- Al<sub>16</sub>In<sub>8</sub>Sb<sub>21</sub>As<sub>3</sub> (space group C222<sub>1</sub>): ML-r2SCAN with spin–orbit coupling r²SCAN energy gap with spin-orbit interaction 0.9 eV